Estimated by a model fitted to DFT

crystal, functional, work of separation W_sep [J/m2]
tetragonal V3B2(100)/cubic Co2MnGa(110), surrogate r2SCAN+rVV10, 4.94
cubic ZnS(110)/orthorhombic LaGaO3(100), surrogate r2SCAN+rVV10, 1.35